Learned estimates of DFT results for real and hypothetical materials (not simulated directly):

1. amorphous Ge34W11Se32Te23: ML-r2SCAN+rVV10 (remark: a learned potential made the glass) gravimetric density 5.41 g/cc
2. amorphous B75La15Zr10 oxide: ML-r2SCAN+rVV10 (remark: a learned potential made the glass) gravimetric density 3.38 g/cc